Estimated by a model fitted to DFT

At the ML-estimated HSE06 level, a sodium atom at an interstitial site next to an extra, interstitial sodium atom in β-Ga2O3 shows a charge-neutral pair binding energy of -0.21 eV.
At the surrogate HSE06 level, F on As's site next to Ta on B's site in cubic BAs shows a complex binding energy, F_As(0) + Ta_B(+1) → F_As–Ta_B(+1) of 2.16 eV.
According to ML-HSE06, the first-neighbour pair formed by the P-on-Hf substitution and the N interstitial in baddeleyite-type HfO2 (remark: shallow levels aren't counted) has a ε(+2/0) − E_V of 2.3 eV.
According to ML-predicted HSE06, a N_O substitution beside Cd in place of one Mg atom in rock-salt MgO has a binding energy with pair and constituents neutral of 0.32 eV.
At the estimated r2SCAN level, C-site Fe with an adjacent C vacancy, q = 0 in 3C-SiC shows a kinetic barrier to long-range diffusion of 4.94 eV.
According to surrogate HSE06, a complex of Mg replacing a Mo atom and Ta substituting for Mo in bulk 2H-MoS2 has a Fermi-level-dependent binding energy at mid-gap of -0.43 eV.
At the estimated HSE06 level, an extra, interstitial chlorine atom beside tin substituting for aluminum in α-Al2O3 shows a binding energy of the pair in charge state +2 of -0.22 eV.
At the ML-HSE06 level, the 1NN complex of Fe substituting for Sc with interstitial O in bixbyite Sc2O3 shows a binding energy of the pair in charge state -2 of 0.33 eV.
At the ML-predicted HSE06 level, the -2 state of C-site Zr with an adjacent C vacancy in C [Fd-3m] (diamond-cubic) shows a hopping barrier for long-range diffusion of 8.22 eV.
According to ML-r2SCAN, Br_i, q = +1 in LaAlO3 [R-3c] (rhombohedral) has an energy barrier for diffusion (excluding formation) of 1.5 eV.
According to ML-predicted r2SCAN, migration of interstitial Ti in ZnO [P63mc] (wurtzite, charge +4) has a migration barrier of 1.47 eV.
According to ML-estimated HSE06, a complex of the F_i defect and substitutional S on the O site at nearest-neighbour separation in monoclinic ZrO2 has a fixed-charge binding energy (q = +6) of 1.59 eV.
At the ML-HSE06 level, Mo occupying one Si site paired with Ta substituting for Hf at nearest-neighbour distance in hafnon (HfSiO4) (remark: shallow levels aren't counted) shows a thermodynamic charge transition level (0/-1) from the valence band of 5.42 eV.
At the estimated r2SCAN level, substitutional Ag on the N sublattice diffusing with a N vacancy in TaN (WC-type) shows a diffusion barrier of 4.34 eV.
According to estimated HSE06, the first-neighbour pair formed by S occupying one O site and the P_In substitutional defect in bixbyite In2O3 [Ia-3] has a binding energy (positive if they attract) (Fermi level at mid-gap) of 0.35 eV.
According to estimated HSE06, the nearest-neighbour pair of an interstitial H atom and a single Co interstitial in alpha-quartz GeO2 [P3121] (remark: shallow levels aren't counted) has a transition level above valence band (+2/0) of 3.64 eV.
According to ML-HSE06, the In_Hf-Si_Zr pair in HfZrO4 [Pc] (an ordered alloy) has a binding energy for In_Hf(-1) + Si_Zr(-2) → In_Hf–Si_Zr(-3) of -0.06 eV.
At the surrogate HSE06 level, C migration by the interstitial mechanism in Y3Al5O12 [Ia-3d] (garnet, charge +4) shows an activation energy for migration of 1.48 eV.
According to surrogate HSE06, substitutional lithium on the tin sublattice next to a silicon atom occupying an oxygen site in rutile SnO2 [P42/mnm] (remark: shallow levels aren't counted) has a transition level above valence band (+2/+1) of 2.2 eV.
According to estimated HSE06, an empty Cu lattice site with substitutional Te on the O site as its nearest neighbour in cuprite Cu2O has a binding energy (positive if they attract) (Te_O(0) + v_Cu(-1) → Te_O–v_Cu(-1)) of 1.33 eV.
At the ML-predicted HSE06 level, a complex of As replacing a Ge atom and a Cr atom at an interstitial site in germanium shows a binding energy evaluated at mid-gap of -0.1 eV.
According to estimated HSE06, a single O atom replacing Si paired with Te occupying one Si site at nearest-neighbour distance in diamond cubic Si [Fd-3m] has a reaction energy gain for O_Si(0) + Te_Si(+2) → O_Si–Te_Si(+2) of 1.99 eV.
According to ML-HSE06, a Na atom occupying an In site paired with Ti at a Ga site in In0.5Ga0.5As, with In and Ga in alternate (001) planes (the real alloy is mostly random) has a binding energy when E_F lies at the valence band's top of 0.4 eV.
According to ML-HSE06, a nearest-neighbor pair of Cd replacing an In atom and substitutional B on the In sublattice in zinc-blende InP has a Fermi-level-dependent binding energy at the conduction band's bottom of 0.04 eV.